Learned estimates of DFT results (not calculations).

* monolayer WSi2N4 on ZrN(100): ML-r2SCAN+rVV10 unrelaxed interfacial cleavage energy 0.61 J/m²
* ZrMgP (Pnma): ML-DFT (r2SCAN) average linear thermal expansion coefficient at 300 K 11.1 ppm/K